Surrogate-model predictions for possibly hypothetical materials.

AuSbSe (C2/c, no. 15) by ML-DFT-r2SCAN → r2SCAN high-frequency relative permittivity 24.9